Estimates for ideal, clean interfaces

Formula & Method & Remark & Work of separation W$_{sep}$ [J/m^2] \\
\hline
delafossite PtCoO$_2$(01$\bar{1}$2) on an enargite-type Cu$_3$PSe$_4$(010) substrate & ML-r2SCAN+rVV10 & this method failed a lab check: work of separation & 1.18 \\